Approximate values from a learned model for materials that may not exist:

[ML-r2SCAN with hybrid band edges] GaN–amorphous Zr0.6La0.4O1.8 interface (remark: a learned potential made the glass; this method failed a lab check): electron barrier = 1.61 eV
[ML-r2SCAN with hybrid band edges] SiGe–amorphous La0.9Ga0.1O1.5 interface (remark: a learned potential made the glass; this method failed a lab check): electron barrier = 2.18 eV
[ML-r2SCAN with hybrid band edges] 4H-SiC–amorphous Dy0.7Si0.3O1.65 interface (remark: a learned potential made the glass; this method failed a lab check; 4f levels left out): electron barrier = 1.00 eV
[ML-r2SCAN with hybrid band edges] InP–amorphous Si2Ta2O9 interface (remark: a learned potential made the glass; this method failed a lab check): electron barrier = 2.35 eV
[ML-r2SCAN with hybrid band edges] 4H-SiC–amorphous In0.8Si0.2O1.6 interface (remark: a learned potential made the glass; this method failed a lab check): electron barrier = -1.81 eV
[ML-r2SCAN with hybrid band edges] 4H-SiC–amorphous Dy0.9Al0.1O1.5 interface (remark: a learned potential made the glass; this method failed a lab check; 4f levels left out): electron barrier = -0.02 eV
[ML-r2SCAN with hybrid band edges] GaN–amorphous Nb0.7Zr0.3O2.01N0.22 interface (remark: a learned potential made the glass; this method failed a lab check): electron barrier = 0.61 eV
[ML-r2SCAN with hybrid band edges] SiGe–amorphous Al0.6Ta0.4O1.9 interface (remark: a learned potential made the glass; this method failed a lab check): electron barrier = 1.52 eV
[ML-r2SCAN with hybrid band edges] InGaAs2–amorphous AlO1.29N0.14 interface (remark: a learned potential made the glass; this method failed a lab check): electron barrier = 2.88 eV
[ML-r2SCAN with hybrid band edges] GaN–amorphous B2Ge2O7 interface (remark: a learned potential made the glass; this method failed a lab check): electron barrier = 2.39 eV
[ML-r2SCAN with hybrid band edges] amorphous Al0.9Ho0.1O1.5 on GaSb (remark: a learned potential made the glass; this method failed a lab check; 4f levels left out): electron barrier = 2.37 eV
[ML-r2SCAN with hybrid band edges] GaN–amorphous Hf0.6Al0.4S1.8 interface (remark: a learned potential made the glass; this method failed a lab check): electron barrier = 1.20 eV